Predictions of a model fitted to DFT:

When KBPO4F in Cc is calculated with ML-r²SCAN, the stiffness coefficient c12 is 23 GPa.